α-SrBr2(100) on a cubic SrSe(100) substrate was studied in ML-r2SCAN+rVV10 (remark: this method failed a lab check), where its work per unit area to separate the interface into two free surfaces equals 0.49 J/m2.

Within ML-r2SCAN+rVV10, Si40O29C31 glass (2.307 g/cm3) (remark: a learned potential made the glass) is found to have a Young modulus of 149 GPa.